## orthorhombic Y3Tm6Te4S8 [No. 47]
ML-r²SCAN+rVV10 results
remark: 4f levels left out
predicted band gap: 0.00 eV